{"compound": "FrLaF4", "space_group": "Pnma", "system": "(101) slab, from the bulk band edges", "method": "ML-r²SCAN", "ionization potential (IP) [eV]": 7.40}
{"compound": "Sr2Ni3F10", "space_group": "C2/m", "system": "(111) slab, from the bulk band edges", "method": "ML-r²SCAN+U", "ionization potential (IP) [eV]": 7.52}
{"compound": "Ba2CoS4", "space_group": "Pnma", "system": "(112) slab, from the bulk band edges", "method": "ML-HSE", "ionization potential (IP) [eV]": 5.62}
{"compound": "SrYIO6", "space_group": "P-31c", "system": "(10-13) surface, from the bulk band edges", "method": "ML-r²SCAN", "ionization potential (IP) [eV]": 6.98}
{"compound": "Hf2O(AsO4)2", "space_group": "C2/m", "system": "(131) surface, from the bulk band edges", "method": "ML-HSE", "ionization potential (IP) [eV]": 8.79}
{"compound": "Sr2(O2)F2", "space_group": "C2/m", "system": "(001) slab, from the bulk band edges", "method": "ML-r²SCAN", "ionization potential (IP) [eV]": 5.00}
{"compound": "CdS2", "space_group": "Pa-3", "system": "(110) slab, from the bulk band edges", "method": "ML-r²SCAN", "ionization potential (IP) [eV]": 5.21}
{"compound": "BiLaMoO6", "space_group": "P-31c", "system": "(0001) slab, from the bulk band edges", "method": "ML-r²SCAN", "ionization potential (IP) [eV]": 5.12}
{"compound": "Ca2RuO4", "space_group": "Pbam", "system": "(010) slab, from the bulk band edges", "method": "ML-HSE", "ionization potential (IP) [eV]": 4.53}
{"compound": "In2SiTe", "space_group": "I-42d", "system": "(110) slab, from the bulk band edges", "method": "ML-r²SCAN+rVV10", "ionization potential (IP) [eV]": 4.97}
{"compound": "InGa4S5", "space_group": "Pnnm", "system": "(101) surface, from the bulk band edges", "method": "ML-HSE", "ionization potential (IP) [eV]": 5.88}
{"compound": "TlGeSbO6", "space_group": "P-31c", "system": "(10-12) surface, from the bulk band edges", "method": "ML-r²SCAN", "ionization potential (IP) [eV]": 8.07}
{"compound": "ThMn3Fe4O12", "space_group": "Im-3", "system": "(100) slab, from the bulk band edges", "method": "ML-r²SCAN+U", "ionization potential (IP) [eV]": 5.21}
{"compound": "La4N2O3", "space_group": "Pnnm", "system": "(101) surface, from the bulk band edges", "method": "ML-r²SCAN", "ionization potential (IP) [eV]": 3.09}
{"compound": "YBeSiN3", "space_group": "Cc", "system": "(010) surface, from the bulk band edges", "method": "ML-r²SCAN", "ionization potential (IP) [eV]": 4.62}
{"compound": "LiMg2AlTe4", "space_group": "I-4", "system": "(101) surface, from the bulk band edges", "method": "ML-HSE", "ionization potential (IP) [eV]": 6.26}
{"compound": "HgZn7(O2)8", "space_group": "R-3", "system": "(21-34) slab, from the bulk band edges", "method": "ML-HSE", "ionization potential (IP) [eV]": 6.49}
{"compound": "Ba2Cu3TaS6", "space_group": "C2/c", "system": "(111) slab, from the bulk band edges", "method": "ML-r²SCAN", "ionization potential (IP) [eV]": 4.66}
{"compound": "Na2MgSnS4", "space_group": "I-4", "system": "(110) slab, from the bulk band edges", "method": "ML-HSE", "ionization potential (IP) [eV]": 6.67}
{"compound": "SrCaO2", "space_group": "Pnma", "system": "(102) slab, from the bulk band edges", "method": "ML-r²SCAN", "ionization potential (IP) [eV]": 3.72}
{"compound": "Na2PtH2F8", "space_group": "C2/m", "system": "(40-1) surface, from the bulk band edges", "method": "ML-r²SCAN", "ionization potential (IP) [eV]": 8.11}
{"compound": "Ba6CaHf(BO3)6", "space_group": "R-3", "system": "(10-14) slab, from the bulk band edges", "method": "ML-r²SCAN", "ionization potential (IP) [eV]": 5.27}
{"compound": "Cs3SmAs2S8", "space_group": "C2/c", "system": "(110) slab, from the bulk band edges", "method": "ML-HSE", "remark": "4f levels left out", "ionization potential (IP) [eV]": 5.94}
{"compound": "Mg3V2O8", "space_group": "I-4", "system": "(110) slab, from the bulk band edges", "method": "ML-HSE", "ionization potential (IP) [eV]": 9.19}